{"compound": "ZrNb3AuCN", "space_group": "P-6m2", "method": "ML-DFT-r2SCAN", "imaginary part of the interband dielectric function at 0.5 eV": 49}
{"compound": "BaAlSi", "space_group": "Pnma", "method": "ML-DFT-r2SCAN", "imaginary part of the interband dielectric function at 0.5 eV": 19.8}
{"compound": "Cu4Zn3", "space_group": "R-3", "method": "ML-DFT-r2SCAN", "imaginary part of the interband dielectric function at 0.5 eV": 25.9}
{"compound": "Sc2IrCuIn4", "space_group": "Amm2", "method": "ML-DFT-r2SCAN", "imaginary part of the interband dielectric function at 0.5 eV": 48}